Surrogate-model predictions

Formula & Symmetry & System & Method & Remark & Result \\
\hline
wurtzite AlN & P63mc & K on Al's site next to interstitial N & ML-HSE06 & shallow levels aren't counted & transition level above valence band (-3/-5) 5.52 eV \\
4H-SiC & P6$_{3}$mc & complex formed by a manganese atom occupying a carbon lattice site and a phosphorus atom occupying a carbon lattice site & ML-predicted HSE06 & shallow levels aren't counted & transition level above valence band (+2/+1) 1.25 eV \\
α-Al2O3 & R-3c & Sn on Al's site next to interstitial N & ML-HSE06 & shallow levels aren't counted & transition level above valence band (+2/+1) 2.3 eV \\
alpha-quartz SiO$_{2}$ & - & complex formed by a fluorine atom occupying an oxygen lattice site and the sodium interstitial & estimated HSE06 & - & binding energy (positive if they attract) (between neutral defects) 4.2 eV \\
o-HfO$_{2}$ & Pca2$_{1}$ & complex formed by a copper atom occupying a hafnium lattice site and an yttrium atom occupying a hafnium lattice site & ML-predicted HSE06 & - & binding energy (positive if they attract) (Cu_Hf(0) + Y_Hf(-1) → Cu_Hf–Y_Hf(-1)) 0.67 eV \\
ZrHfO$_{4}$ & Pc & complex formed by a bromine atom occupying an oxygen lattice site and a scandium atom occupying a zirconium lattice site, an ordered alloy & ML-estimated HSE06 & shallow levels aren't counted & transition level above valence band (0/-2) 5.17 eV \\
cubic diamond (C) & - & complex formed by the cobalt interstitial and the hydrogen interstitial & estimated HSE06 & - & binding energy (positive if they attract) (Co_i(+1) + H_i(-1) → Co_i–H_i(0)) 2.73 eV \\
diamond cubic Si & - & complex formed by a substitutional arsenic impurity and the cobalt interstitial & ML-HSE06 & shallow levels aren't counted & transition level above valence band (+1/0) 0.85 eV \\
GaN & P63mc & Co migration by the interstitial mechanism, wurtzite, charge +3 & surrogate HSE06 & - & migration barrier 2.07 eV \\
cubic GaAs & - & complex formed by antisite gallium on the arsenic sublattice and a hafnium atom occupying a gallium lattice site & estimated HSE06 & shallow levels aren't counted & transition level above valence band (+1/0) 0.16 eV \\
zinc-blende AlAs & F-43m & complex formed by a tellurium atom occupying an arsenic lattice site and the vanadium interstitial & estimated HSE06 & shallow levels aren't counted & transition level above valence band (+3/+2) 0.21 eV \\
rutile TiO2 & P42/mnm & interstitial Cl next to interstitial H & ML-estimated HSE06 & - & binding energy (positive if they attract) (Cl_i(+1) + H_i(+1) → Cl_i–H_i(+2)) 0.19 eV \\
TaC & Fm-3m & diffusion of the $\mathrm{Cr_{Ta}}$-$\mathrm{Va_{Ta}}$ complex, rock-salt & ML-predicted r2SCAN & - & migration barrier 4.77 eV \\
zinc-blende InP & - & complex formed by an arsenic atom occupying an indium lattice site and a strontium atom occupying an indium lattice site & ML-HSE06 & shallow levels aren't counted & transition level below conduction band (0/-1) 0.19 eV \\
GaSb-I & - & complex formed by the potassium interstitial and the nitrogen interstitial & estimated HSE06 & - & binding energy (positive if they attract) (K_i(+1) + N_i(-1) → K_i–N_i(0)) 0.65 eV \\
ZrSiO$_{4}$ & I4$_{1}$/amd & interstitial indium ($\mathrm{In_{i}}$) diffusion, zircon-type, 3+ charge state & ML-estimated HSE06 & - & migration barrier 0.4 eV \\
hexagonal GeO$_{2}$ & - & complex formed by an iron atom occupying a germanium lattice site and a gallium atom occupying an oxygen lattice site & ML-HSE06 & - & binding energy (positive if they attract) (between neutral defects) 2.64 eV \\
cubic BN & - & complex formed by a hafnium atom occupying a boron lattice site and a hafnium atom occupying a boron lattice site & ML-estimated HSE06 & shallow levels aren't counted & transition level above valence band (+1/0) 4.09 eV \\
β-Ga$_{2}$O$_{3}$ & - & complex formed by a germanium atom occupying a gallium lattice site and the beryllium interstitial & surrogate HSE06 & - & binding energy (positive if they attract) (between neutral defects) 0.24 eV \\
LaAlO3 & R-3c & Pt migration by the interstitial mechanism, rhombohedral, charge 0 & estimated r2SCAN & - & migration barrier 1.44 eV \\
ZnSe & F-43m & interstitial carbon ($\mathrm{C_{i}}$) diffusion, zinc-blende, 2- charge state & ML-predicted r2SCAN & - & migration barrier 1.01 eV \\
monoclinic ZrO2 & P21/c & Al on Zr's site next to a vacancy of Zr & estimated HSE06 & shallow levels aren't counted & transition level above valence band (-3/-5) 2.31 eV \\